Estimates, from a fitted model

Columns: ML-estimated bulk modulus K [GPa]; ML-estimated thermal conductivity [W/(cm K)]
calcium magnesium zinc fluoride (CaMgZnF6) = 76, 0.0330
intermetallic HfCoNi = 180, 0.108
intermetallic Ba2Sn = 22, 0.0070
potassium iron antimonide (KFe2Sb2) = 34, 0.0236
thulium iron oxide (Tm1.9Fe0.1O3) = 160, 0.060
Pb0.9824Se0.95S0.05 = 52, 0.0151
LaMn0.45Ga0.55O3 = 160, 0.0294
Ar0.6Tl0.4 = 16, 0.0352
CeCdH6C3 = 31, 0.0228
Li21.6Si136Ag2.4 = 90, 0.135
MnGaNi3Pt15Rh = 250, 0.213
cadmium silicide (CdSi) = 65, 0.243
intermetallic HoCoSn2 = 90, 0.135
cesium potassium aluminum hydride (Cs0.8K0.2AlH4) = 10, 0.0185
ZnCdAsF = 64, 0.0195
Ba0.9Sr0.1Si2O5 = 63, 0.0211
CuAu2Cl8 = 15, 0.0101
Co0.76Cd0.24Se = 57, 0.0257
gallium molybdenum nitride (Ga2Mo2N) = 170, 0.158
As0.9P0.1Te0.92 = 39, 0.0098
Ta3PO6 = 180, 0.0288
NH4P4O6Br = 18, 0.0184
nickel arsenide (Ni2As) = 170, 0.137
intermetallic EuCuBi2 = 46, 0.127
calcium rubidium hydride (CaRb3H5) = 15, 0.0214
P42/n CaGe(OH)6 = 50, 0.0159
CeMg2 = 38, 0.121
B6Pd = 210, 0.385
zinc cobalt oxide (Zn0.14Co2.86O4) = 230, 0.104
potassium barium magnesium fluoride (KBaMg2F7) = 60, 0.0189
EuPd2.94Ni0.06B0.48 = 130, 0.146
BaCa2O6S = 80, 0.0196